Surrogate-model predictions

When hexagonal YB2(11-20) with a cubic LaRh2(100) overlayer is calculated with ML-r²SCAN+rVV10, the ideal work of separation (W_sep) is 3.12 J m⁻².